Machine-learning estimates, not calculations

- KPrTe₂ (101̄4) covered by Mo₃Ga (110): ML-predicted r2SCAN+rVV10 (remark: this method failed a lab check: work of separation) separation work 1.61 J/m^2
- Mo₃Si (110) covered by tetragonal MoO₂ (100): ML-predicted r2SCAN+rVV10 separation work 3.01 J/m^2
- Al (100) covered by VRh₃ (100): ML-predicted r2SCAN+rVV10 separation work 5.21 J/m^2
- Ta (110) covered by hexagonal YSi₂ (112̄0): ML-predicted r2SCAN+rVV10 separation work 3.45 J/m^2
- NdPO₄ (010) covered by TiTc (110): ML-predicted r2SCAN+rVV10 (remark: this method failed a lab check: work of separation) separation work 1.36 J/m^2
- AuI (001) covered by Ba₂SnO₄ (001): ML-predicted r2SCAN+rVV10 separation work 0.38 J/m^2
- CaSe (100) covered by RbMnF₃ (100): ML-predicted r2SCAN+rVV10 separation work 1.11 J/m^2
- CrB₄ (001) covered by V₅Si₃ (101): ML-predicted r2SCAN+rVV10 separation work 4.91 J/m^2
- P4/mmm TiAl(001) on Cmc21 Ca3Ti2O7(100): ML-predicted r2SCAN+rVV10 (remark: this method failed a lab check: work of separation) separation work 1.96 J/m^2
- Ti₂GaC (0001) covered by tetragonal YSi₂ (103): ML-predicted r2SCAN+rVV10 separation work 3.65 J/m^2
- Pm-3m Ni3Si(111) on Pnnm PtGe2(110): ML-predicted r2SCAN+rVV10 separation work 2.52 J/m^2
- Mo₃Al₂C (100) covered by LaSb (100): ML-predicted r2SCAN+rVV10 separation work 2.28 J/m^2
- film of Y (0001) on rock salt-type TaN (110): ML-predicted r2SCAN+rVV10 (remark: this method has passed no lab check, and failed one on pairs that react) ideal work of separation (W_sep) 3.92 J/m^2
- Cmcm BaZnOS(001) on Pnnm InS(010): ML-predicted r2SCAN+rVV10 separation work 0.82 J/m^2
- P63/mmc ZrNi3(10-11) on Im-3m Cr(110): ML-predicted r2SCAN+rVV10 separation work 4.6 J/m^2
- tetragonal MoO₂ (101) covered by tetragonal YSi₂ (103): ML-predicted r2SCAN+rVV10 separation work 1.83 J/m^2
- ZnSnSb₂ (110) covered by TiRu (110): ML-predicted r2SCAN+rVV10 (remark: this method failed a lab check: work of separation) separation work 2.52 J/m^2
- Sb₂Te₂Se (0001) covered by CaAg (001): ML-predicted r2SCAN+rVV10 (remark: this method failed a lab check: work of separation) separation work 1.35 J/m^2
- TaN (101̄1) (P6̄2m) covered by Ta₂Te₃ (201̄): ML-predicted r2SCAN+rVV10 separation work 0.85 J/m^2
- Sr₃BiN (110) covered by TiW (110) [bcc (110)]: ML-predicted r2SCAN+rVV10 (remark: this method failed a lab check: work of separation) separation work 1.03 J/m^2
- Mo₂GaC (0001) covered by LaCuO₃ (011̄2): ML-predicted r2SCAN+rVV10 separation work 5.88 J/m^2
- PdSb₂ (100) covered by NbGe₂ (101̄0): ML-predicted r2SCAN+rVV10 separation work 1.85 J/m^2
- film of K (110) on corundum-type In₂O₃ (112̄0): ML-predicted r2SCAN+rVV10 (remark: this method failed a lab check: a work of adhesion's change between two substrates) ideal work of separation (W_sep) 1.12 J/m^2
- P21/m Pt6Si5(001) on Im-3m W(111): ML-predicted r2SCAN+rVV10 separation work 4.56 J/m^2
- NiB (010) covered by CuAl (001): ML-predicted r2SCAN+rVV10 separation work 3.65 J/m^2
- MgTi₂O₅ (001) covered by ZnPdF₆ (011̄2): ML-predicted r2SCAN+rVV10 separation work 1.09 J/m^2
- CuAlTe₂ (110) covered by PtCoO₂ (0001): ML-predicted r2SCAN+rVV10 (remark: this method failed a lab check: work of separation) separation work 3.24 J/m^2
- Lu (0001) covered by Ti₆O (0001): ML-predicted r2SCAN+rVV10 separation work 3.37 J/m^2
- P63/mmc Tm(0001) on Pm-3m SrMg(100): ML-predicted r2SCAN+rVV10 separation work 1.79 J/m^2
- CoAl(110) on GaPO4(01−12) (berlinite structure): ML-predicted r2SCAN+rVV10 (remark: this method failed a lab check: a work of adhesion's change between two substrates) ideal work of separation (W_sep) 1.24 J/m^2
- t-ZrO₂ (100) covered by Gd₂BiO₂ (001): ML-predicted r2SCAN+rVV10 (remark: this method failed a lab check: work of separation) separation work 2.01 J/m^2
- BeSiN₂ (010) covered by Pd₂Ge (101̄0): ML-predicted r2SCAN+rVV10 (remark: this method failed a lab check: work of separation) separation work 1.83 J/m^2